Q: What does ML-r2SCAN+rVV10 with HSE06 band edges give for trigonal La<sub>2</sub>O<sub>3</sub> (0001) with a ZrTe (11-20) overlayer, lattice match 4 (remark: this method failed a lab check)?
A: The Schottky barrier height for electrons is 1.23 eV.

Q: What does ML-r2SCAN+rVV10 give for monoclinic C<sub>12</sub>H<sub>8</sub>CdN<sub>8</sub> in C2/c, #15?
A: The m<sub>e</sub>* is 7.3 m0.

Q: What does ML-r²SCAN give for Zr3Sc2Cu14Si3 in I4mm?
A: The bulk modulus B is 143 GPa.

Task: estimate the ML-r2SCAN+U result for tetragonal SrNi<sub>2</sub>O<sub>3</sub> in P4/m, #83 (T = 300 K).
Answer: lattice thermal conductivity κ<sub>pure</sub> of isotopically pure material 7.3 W m-1 K-1

Task: estimate the ML-GGA-PBEsol result for tetragonal Zr<sub>2</sub>FeB<sub>2</sub> in P4/mbm, #127.
Answer: electron-phonon resistivity at 300 K 41.4 μΩ-cm

Task: estimate the ML-r²SCAN result for amorphous SiO<sub>2</sub>/HfO<sub>2</sub> with a mixed-oxide dipole layer (75% Ba, 25% Li) (remark: a learned potential made the glass; this method failed a lab check; the HfO2 is largely crystalline).
Answer: threshold voltage shift ΔV<sub>th</sub> -1.304 V

Q: What does ML-r²SCAN give for monoclinic Ba<sub>2</sub>GeO<sub>3</sub> in P2<sub>1</sub>/c, #14?
A: The valence-band hole effective mass is 2.00 m0.

Q: What does ML-r2SCAN+U give for triclinic Li<sub>6</sub>Ru<sub>2</sub>O<sub>7</sub> in P-1, #2?
A: The valence-band hole effective mass is 6.3 m0.

Q: What does ML-r2SCAN+rVV10 give for Te<sub>0.44</sub>Ge<sub>0.21</sub>S<sub>0.19</sub>Se<sub>0.16</sub> glass (remark: a learned potential made the glass)?
A: The formation energy is -0.07 eV atom⁻¹.

Task: estimate the ML-r2SCAN with hybrid band edges result for the a-Si<sub>3</sub>N<sub>4</sub>/MoTe<sub>2</sub> monolayer insulator-semiconductor interface (remark: a learned potential made the glass; this method failed a lab check).
Answer: conduction band offset (Si<sub>3</sub>N<sub>4</sub> relative to MoTe<sub>2</sub>) 1.41 eV

Q: What does ML-r²SCAN give for the (10-11) surface plane of hexagonal tantalum disilicide (TaSi<sub>2</sub>) in P6<sub>4</sub>22, #181?
A: The OH adsorption energy (r2SCAN) is -0.99 eV.

Task: estimate the ML-r2SCAN+rVV10, quasi-harmonic to first order result for Sn16TeAs12Se3 in Pm.
Answer: r²SCAN orientation-averaged coefficient of linear thermal expansion at 300 K 11.3 10⁻⁶/K